Neural-network predictions for known or invented materials:

With ML-r²SCAN+rVV10 with HSE06 band edges, we obtain for Sb(0001) on SrMoO4(112) (scheelite structure) an electron barrier of 1.27 eV.
Calculations on an Ag(001) coating on BN(0001) (layered boron nitride structure) with ML-r²SCAN+rVV10 with HSE06 band edges yield an electron barrier of 2.68 eV.